Surrogate-model predictions

Crystal; System; Method; Remark; Result
monoclinic ZrO2; Ba on Zr's site next to N on O's site; surrogate HSE06; shallow levels aren't counted; transition level for 0/-1 relative to the VBM 2.24 eV
3C-SiC; As_Si-Ga_C pair; estimated HSE06; shallow levels aren't counted; (+2/+1) level measured from the valence band maximum 0.12 eV